Task: estimate the ML model of the study of a defect (r²SCAN, against HSE06's band edges) result for the H_i defect in Al5In3O12 [Ia-3d] (remark: further charges may be stable).
Answer: defect formation energy at mid-gap under the most favorable growth conditions 0.16 eV

Q: What does ML-HSE06 give for a (011)-oriented ScHoS3 surface [Pnma] (from the bulk band edges) (remark: 4f levels left out)?
A: The ionization potential is 6.18 eV.

Task: estimate the ML-RPBE result for a (02-21)-oriented Sn2Ni2ZnCa surface [P3].
Answer: RPBE-calculated nitrogen adsorption energy ΔE_N* 0.16 eV

Task: estimate the ML-r2SCAN result for AgCaF3 [R-3c].
Answer: electronic contribution to the dielectric constant from r2SCAN 2.40

Q: What does an ML model of a dielectric-dependent hybrid + spin-orbit coupling give for the β-Al0.5In0.25Ga1.25O3/β-Al1.5In0.25Sc0.25O3 heterojunction, strained to β-Al0.5In0.5GaO3 (010) (remark: this method failed a lab check)?
A: The Ec(β-Al1.5In0.25Sc0.25O3) - Ec(β-Al0.5In0.25Ga1.25O3) is 1.02 eV.

Q: What does ML-r2SCAN give for LiSc3Cu6O14 [I-42d]?
A: The static dielectric constant is 19.5.

Task: estimate the ML-r²SCAN+rVV10 result for a-Al0.36Sr0.26Nb0.21Ta0.17O1.75 (remark: a learned potential made the glass).
Answer: density ρ 4.82 g/cm³

Task: estimate the ML-r2SCAN result for the (010) surface of Cs5KCd2O4(NO3)2 [P-1].
Answer: γ_surf 0.20 J/m²